ML-r²SCAN predicts that melt-quenched amorphous Zr44Pd8N48 (at.%) (remark: a learned potential made the glass; the modulus is about 15% above a fully relaxed glass's) has a Young's modulus E of 158 GPa.

ML-r²SCAN+rVV10 gives melt-quenched amorphous Ge40As26Te34 (at.%) (remark: a learned potential made the glass) a Young's modulus E of 32.3 GPa.

ML-r²SCAN+rVV10 gives amorphous Si68Al32 oxynitride with 42% N (remark: a learned potential made the glass) a Young's modulus E of 161 GPa.

ML-r²SCAN+rVV10 gives amorphous Nb55Ni28Ga12Sn5 oxide (remark: a learned potential made the glass) a Young's modulus E of 84 GPa.

ML-r²SCAN+rVV10 gives melt-quenched amorphous Zn6As26Se68 (at.%) (remark: a learned potential made the glass) a Young's modulus E of 15.7 GPa.

ML-r²SCAN+rVV10 predicts that melt-quenched amorphous In5Si58Sb37 (at.%) (remark: a learned potential made the glass) has a Young's modulus E of 62 GPa.

ML-r²SCAN+rVV10 gives amorphous Ga38Zn35Ni27 oxide (remark: a learned potential made the glass) a Young's modulus E of 97 GPa.

ML-r²SCAN+rVV10 gives melt-quenched amorphous P15C70N5H10 (at.%, 2.111 g/cc) (remark: a learned potential made the glass) a Young's modulus E of 172 GPa.

ML-r²SCAN+rVV10 predicts that amorphous Ge61Ir39 oxynitride with 45% N (remark: a learned potential made the glass) has a Young's modulus E of 104 GPa.

ML-r²SCAN+rVV10 predicts that amorphous Al66H34 at 2.115 g/cm³ (remark: a learned potential made the glass) has a Young's modulus E of 88 GPa.

ML-r²SCAN+rVV10 gives melt-quenched amorphous BaO–Al2O3 (79.5 mol% BaO, 20.5 mol% Al2O3) (remark: a learned potential made the glass) a Young's modulus E of 50.9 GPa.

ML-r²SCAN+rVV10 predicts that melt-quenched amorphous HfO2–In2O3 (98 mol% HfO2, 2 mol% In2O3) (remark: a learned potential made the glass) has a Young's modulus E of 150 GPa.

ML-r²SCAN+rVV10 gives amorphous Sb37Si34Se29 (remark: a learned potential made the glass) a Young's modulus E of 35.2 GPa.

ML-r²SCAN+rVV10 gives melt-quenched amorphous Si0.68B0.17Y0.09Ge0.06O0.94N0.62 (remark: a learned potential made the glass) a Young's modulus E of 115 GPa.

ML-r²SCAN+rVV10 gives melt-quenched amorphous SnO2–Al2O3–In2O3–B2O3 (66.7 mol% SnO2, 17.3 mol% Al2O3, 8.7 mol% In2O3, 7.3 mol% B2O3) (remark: a learned potential made the glass) a Young's modulus E of 129 GPa.

ML-r²SCAN+rVV10 gives amorphous Ta48W47Bi5 oxide (remark: a learned potential made the glass) a Young's modulus E of 54 GPa.

ML-r²SCAN+rVV10 gives melt-quenched amorphous Nb2O5–TiO2–SrO (25 mol% Nb2O5, 42.5 mol% TiO2, 32.5 mol% SrO) (remark: a learned potential made the glass) a Young's modulus E of 77 GPa.

ML-r²SCAN+rVV10 gives amorphous Si73La27 oxynitride with 32% N (remark: a learned potential made the glass) a Young's modulus E of 102 GPa.

ML-r²SCAN+rVV10 gives melt-quenched amorphous La2O3–SiO2 (69.5 mol% La2O3, 30.5 mol% SiO2) (remark: a learned potential made the glass) a Young's modulus E of 78 GPa.

ML-r²SCAN+rVV10 gives amorphous Ti57Hf32B11 oxide (remark: a learned potential made the glass) a Young's modulus E of 124 GPa.

ML-r²SCAN+rVV10 predicts that melt-quenched amorphous HfO2–Al2O3–La2O3 (63 mol% HfO2, 22.6 mol% Al2O3, 14.4 mol% La2O3) (remark: a learned potential made the glass) has a Young's modulus E of 125 GPa.

ML-r²SCAN gives a-Al89Hf11 (at.%) (remark: a learned potential made the glass; the modulus is about 15% above a fully relaxed glass's) a Young's modulus E of 99 GPa.

ML-r²SCAN+rVV10 predicts that melt-quenched amorphous ZnO–WO3–Ga2O3 (72.9 mol% ZnO, 22.9 mol% WO3, 4.2 mol% Ga2O3) (remark: a learned potential made the glass) has a Young's modulus E of 69 GPa.

ML-r²SCAN+rVV10 predicts that melt-quenched amorphous SiO2–ZrO2–B2O3 (50.6 mol% SiO2, 37.1 mol% ZrO2, 12.4 mol% B2O3) (remark: a learned potential made the glass) has a Young's modulus E of 68 GPa.